Rb3PbF7 (Cm, No. 8); ML-r²SCAN shifted to the HSE06 gap; birefringence in the long-wavelength limit 0.009
Na2ThI5F (I4mm, No. 107); ML-r²SCAN+rVV10 shifted to the HSE06 gap; birefringence in the long-wavelength limit 0.04
ZrTi2SiO7 (Cm); ML-r²SCAN shifted to the HSE06 gap; birefringence in the long-wavelength limit 0.11
KLuNiO3 (Cmcm); ML-r²SCAN+U shifted to the HSE06 gap; birefringence in the long-wavelength limit 0.15
Ti2InCoF11 (P1, No. 1); ML-r²SCAN+U shifted to the HSE06 gap; birefringence in the long-wavelength limit 0.024
CoCr5O12 (P1, No. 1); ML-r²SCAN+U shifted to the HSE06 gap; birefringence in the long-wavelength limit 0.4
Fe5OsClO10 (Cm, No. 8); ML-r²SCAN shifted to the HSE06 gap; birefringence in the long-wavelength limit 0.20
K3CoO4 (Pmna, No. 53); ML-r²SCAN+U shifted to the HSE06 gap; birefringence in the long-wavelength limit 0.08
MnSr5(PO4)6 (P1, No. 1); ML-r²SCAN+U shifted to the HSE06 gap; birefringence in the long-wavelength limit 0.17
Ba3Hf3Si6RuO23 (C2/m); ML-r²SCAN shifted to the HSE06 gap; birefringence in the long-wavelength limit 0.06
ordered Ba0.875Sr0.125PtTeO6 (P312, No. 149); ML-r²SCAN shifted to the HSE06 gap; birefringence in the long-wavelength limit 0.11
Na2Fe(SbO4)(HfO3) (P21/m, No. 11); ML-r²SCAN+U shifted to the HSE06 gap; birefringence in the long-wavelength limit 0.05